Estimates, from a fitted model

Columns: ML-estimated high-frequency dielectric constant; ML-estimated rigidity [GPa]; ML-estimated static relative permittivity; ML-estimated modulus of compression [GPa]; ML-estimated band gap [electronvolts]
Sr2Mg2Fe12O22 4.83, 57, 16.2, 151, 1.98
K3HoZr3O9 3.68, 64, 27.9, 112, 4.95
PtF2 3.77, 24, 5.9, 106, 2.64
Ga0.54In0.46N 5.8, 80, 11.1, 161, 1.89
Na9Fe3Pb2Se11 6.0, 12, 14.2, 26.4, 1.13
LiCo(CrO4)2 4.88, 33, 8.8, 50.1, 1.40
Ni0.8Mg0.2PbO3 6.1, 60, 18.3, 156, 1.55
Al0.608La0.032In0.13Ga0.23N 4.69, 100, 10.9, 179, 3.99
SnV4S8 (space group F-43m) 12.7, 39, 14.3, 79, 0.22
Zn2B2S5 5.3, 25, 8.7, 47.3, 3.57
CoSO3 3.41, 39, 7.7, 75, 3.96
Na7NbAs4 6.5, 14, 11.0, 26.5, 1.27
Fe2IrS4 13.6, 45, 16.5, 99, 0.47
K3Cr5C3O18 3.56, 23, 7.9, 39.5, 1.96
Ti3N4 13.0, 150, 69, 252, 0.89